Surrogate-model predictions

Ca(001) on SrMoO4(001) (scheelite structure) / ML-predicted r2SCAN+rVV10 (remark: this method failed a lab check: a work of adhesion's change between two substrates) / interfacial work of separation 1.06 J/m^2